Estimates for ideal, clean interfaces

Formula, Theory, Remark, Result
hexagonal AuSn(101̄0) on top of β-Mo₂N(001), ML-estimated r²SCAN+rVV10, -, work of separation (WoS) 2.29 J/m2
tetragonal TiAl(001) on top of rhombohedral HgIn(011̄2), ML-estimated r²SCAN+rVV10, -, work of separation (WoS) 3.03 J/m2
Pm-3m LaPd3(110) on Pm-3m BaSnO3(110), ML-estimated r²SCAN+rVV10, this method failed a lab check: work of separation, work of separation (WoS) 2.51 J/m2
hexagonal MoC(112̄0) on top of tetragonal YSi₂(103), ML-estimated r²SCAN+rVV10, -, work of separation (WoS) 3.03 J/m2
Im-3m W(110) on Pnma ZrPtGe(001), ML-estimated r²SCAN+rVV10, -, work of separation (WoS) 4.19 J/m2
hcp Er(0001) on top of trigonal La₂O₃(0001), ML-estimated r²SCAN+rVV10, this method failed a lab check: work of separation, work of separation (WoS) 1.65 J/m2
R-3m RbDyS2(10-14) on R-3m KLuS2(10-14), ML-estimated r²SCAN+rVV10, -, work of separation (WoS) 1.15 J/m2
Al(111) on WSi₂(101), ML-estimated r²SCAN+rVV10, "this method has passed no lab check, and failed one on pairs that react", interfacial cleavage energy 2.45 J/m2
antifluorite Be₂C(111) on top of rhombohedral B₆As(0001), ML-estimated r²SCAN+rVV10, -, work of separation (WoS) 1.7 J/m2
hexagonal NiSb(0001) on top of hexagonal AlB₂(0001), ML-estimated r²SCAN+rVV10, -, work of separation (WoS) 3.53 J/m2
cubic YB₁₂(111) on top of rhombohedral Y₂C(0001), ML-estimated r²SCAN+rVV10, -, work of separation (WoS) 4.3 J/m2
P63/mmc MnSb(10-10) on Pm-3m ErMg(100), ML-estimated r²SCAN+rVV10, -, work of separation (WoS) 2.33 J/m2
hexagonal ZnS(101̄0) on top of trigonal CaMg₂As₂(0001), ML-estimated r²SCAN+rVV10, -, work of separation (WoS) 0.74 J/m2
orthorhombic V₆Si₅(011) on top of bcc K(110), ML-estimated r²SCAN+rVV10, -, work of separation (WoS) 0.94 J/m2
orthorhombic FeAl₆(001) on top of Cu3Au-type PaIr₃(110), ML-estimated r²SCAN+rVV10, -, work of separation (WoS) 5.25 J/m2
413 MAX phase AlTi₄N₃(0001) on top of HfO₂(010) [Pbca], ML-estimated r²SCAN+rVV10, this method failed a lab check: work of separation, work of separation (WoS) 3.3 J/m2